Crystal	Space group	System	Functional	Formation energy E_f [eV]
BaBiBS4	P-1	neutral sulfur-site vacancy, S-rich chemical potentials	ML-DFT (r2SCAN)	1.8
Sc3AlO6	Cmc21	neutral oxygen-site vacancy, O-rich chemical potentials	ML-DFT (r2SCAN)	6.5
Sc2SrGe2Si2Te	Ima2	neutral tellurium-site vacancy, Te-rich chemical potentials	ML-r2SCAN+rVV10	2.9
ZrTi2Mn9	R-3m	neutral Mn vacancy, Mn-rich	ML-DFT (r2SCAN)	1.7